Q: What does ML-r2SCAN+rVV10 with HSE06 band edges give for Ga on Sn's site in Mg2Sn2As3P in C2 (remark: further charges may be stable)?
A: The charge-state transition level (+1/0) referenced to the VBM is 0.03 eV.